Predictions of a model fitted to DFT for known or invented materials (not simulated directly).

At the ML-r2SCAN meta-GGA level, Va_P[0] in Sc9Cu8SbP6 in #62 (P-rich) shows an E_f of 4.00 eV.
According to ML-r2SCAN meta-GGA, Va_Sc[0] in CaRh3Sc2 in #191 (Sc-rich) has an E_f of 3.54 eV.
According to ML-r2SCAN+rVV10, Va_Sn[0] in Nb6SnBi in #200 (Sn-rich) has an E_f of 4.22 eV.
According to ML-r2SCAN+rVV10, Va_N[0] in Ca2TaBN4 in #15 (N-rich) has an E_f of 3.72 eV.
At the ML-r2SCAN meta-GGA level, a neutral Co vacancy in Fe3Co in Cmme (Co-rich) shows an E_f of 2.44 eV.
At the ML-r2SCAN+rVV10 level, Va_N[0] in P3N in #63 (N-rich) shows an E_f of 1.70 eV.
According to ML-r2SCAN+rVV10, Va_S[0] in UCuAgBS5 in #2 (S-rich) has an E_f of 2.13 eV.
According to ML-r2SCAN+rVV10, Va_Te[0] in K7RbTe8As8 in #5 (Te-rich) has an E_f of 0.70 eV.